Compound  Space group  Method  Remark  Minimum lattice thermal conductivity [W/(m K)]
HfO6ScTa  P42nm  ML-r²SCAN  -  1.5
Bi2F4O  Pmn21  ML-r²SCAN  -  0.70
In2Pd3Se2  R-3m  ML-r²SCAN  probably metallic, and in good metals electrons carry most of the heat  0.52
Ir3MoTi4  I4/mmm  ML-r²SCAN  probably metallic, and in good metals electrons carry most of the heat  1.0
Au4Ba2Ge3Si  P-4m2  ML-r²SCAN  probably metallic, and in good metals electrons carry most of the heat  0.50
Sr5Si16AgPt14  C2/m  ML-r²SCAN  probably metallic, and in good metals electrons carry most of the heat  0.76
CsHgCl3  P32  ML-r2SCAN+rVV10  -  0.29
GaPd2SnZr  Amm2  ML-r²SCAN  probably metallic, and in good metals electrons carry most of the heat  0.73
Dy32Si11W33  R3m  ML-r²SCAN  probably metallic, and in good metals electrons carry most of the heat  0.60
CCo2RuZn  P4/mmm  ML-r²SCAN  probably metallic, and in good metals electrons carry most of the heat  1.5
HgMo6Pb4Zr2  Pmm2  ML-r²SCAN  probably metallic, and in good metals electrons carry most of the heat  0.56
PdP2 (palladium diphosphide)  I4/mmm  ML-r2SCAN+rVV10  probably metallic, and in good metals electrons carry most of the heat  1.0
C2Ca6OSe3  C2/m  ML-r²SCAN  -  0.9
Co7Gd2  R-3m  ML-r²SCAN  probably metallic, and in good metals electrons carry most of the heat  0.74
Ir12Mg8Ru3Sb16Tc  Fm-3m  ML-r²SCAN  probably metallic, and in good metals electrons carry most of the heat  0.73
BiF7Mn  P21/c  ML-r2SCAN+U  -  0.82
CeLiSe2  P21/c  ML-r²SCAN  -  0.56
PtSe4Y5  I4/mmm  ML-r²SCAN  probably metallic, and in good metals electrons carry most of the heat  0.63
NbReSr  Ima2  ML-r²SCAN  probably metallic, and in good metals electrons carry most of the heat  0.46
Ir4PtSc5  P4/mmm  ML-r²SCAN  probably metallic, and in good metals electrons carry most of the heat  0.82
Ca4Sn2Y2Zn  P-62m  ML-r²SCAN  probably metallic, and in good metals electrons carry most of the heat  0.55
AsOTa2  C2  ML-r²SCAN  probably metallic, and in good metals electrons carry most of the heat  1.0
LaF3 (lanthanum fluoride)  R-3m  ML-r²SCAN  -  1.0
As2PdZr6  P-62m  ML-r²SCAN  probably metallic, and in good metals electrons carry most of the heat  0.9